At the ML-r2SCAN level, Zr3Ga5 in P4/mmm shows a minimum unscreened plasma frequency of 3.09 eV.
At the ML-r2SCAN level, CaMg5Pd2 in Immm shows a minimum unscreened plasma frequency of 5.46 eV.
At the ML-r2SCAN level, AuAl8 in I4/mmm shows a minimum unscreened plasma frequency of 8.27 eV.
According to ML-r2SCAN, La2FePt2Zn3 in Cm has a minimum unscreened plasma frequency of 2.15 eV.
At the ML-r2SCAN level, Ca5LaMn6 in Cmmm shows a minimum unscreened plasma frequency of 1.28 eV.
According to ML-r2SCAN, Y9Cr2Ga2Co2C3 in P4mm has a minimum unscreened plasma frequency of 0.76 eV.
According to ML-r2SCAN, La3Fe in Cmcm has a minimum unscreened plasma frequency of 1.77 eV.
At the ML-r2SCAN+rVV10 level, Ba2Sr3Ca4Ce in P-6 shows a minimum unscreened plasma frequency of 0.88 eV.
At the ML-r2SCAN level, ThAg2P2 in I4/mmm shows a minimum unscreened plasma frequency of 1.59 eV.
According to ML-r2SCAN, La2AuPd4Sn3 in P-4m2 has a minimum unscreened plasma frequency of 3.07 eV.
At the ML-r2SCAN level, Hf5MoZn4 in P4/mmm shows a minimum unscreened plasma frequency of 1.77 eV.
According to ML-r2SCAN, IrMn2NiP2 in Pmc21 has a minimum unscreened plasma frequency of 1.26 eV.
At the ML-r2SCAN level, Sr2MnP3Sb4 in P-4m2 shows a minimum unscreened plasma frequency of 0.73 eV.
At the ML-r2SCAN level, Ni36Ir7W3 in I4mm shows a minimum unscreened plasma frequency of 1.81 eV.
According to ML-r2SCAN, ScMgAg4 in C2/m has a minimum unscreened plasma frequency of 4.92 eV.
At the ML-r2SCAN level, Ti6Si2PbAuC2 in P-6m2 shows a minimum unscreened plasma frequency of 1.82 eV.
According to ML-r2SCAN, Cr4SnGeC2 in P-6m2 has a minimum unscreened plasma frequency of 1.37 eV.
At the ML-r2SCAN level, Ag3Cu4Y2 in C2/m shows a minimum unscreened plasma frequency of 3.86 eV.
At the ML-r2SCAN level, SrDyMg2In4 in R-3m shows a minimum unscreened plasma frequency of 3.58 eV.
According to ML-r2SCAN, La16Zn3Ga21Cu8 in P-3m1 has a minimum unscreened plasma frequency of 1.87 eV.
At the ML-r2SCAN level, Ti2Fe2IrPtAl2 in P-4m2 shows a minimum unscreened plasma frequency of 2.77 eV.
According to ML-r2SCAN, Nb4FeIr5 in P4/mmm has a minimum unscreened plasma frequency of 4.29 eV.
According to ML-r2SCAN, Zr2RhPd5 in Pbam has a minimum unscreened plasma frequency of 3.41 eV.
According to ML-r2SCAN, MgV2Fe5Ni9Pt2 in C222_1 has a minimum unscreened plasma frequency of 2.50 eV.